# Properties predicted by machine learning for known or invented materials

| formula | space group | case | theory | result |
|---|---|---|---|---|
| Y6P3SeS2 (001) surface | C2/m, #12 | - | ML-RPBE | adsorption energy of OH by RPBE -2.0 eV |
| Ca2LaMnGe2 | P1, #1 | migration of the germanium interstitial, path: the easiest | ML-r²SCAN on a learned potential's paths | migration barrier 0.8 eV |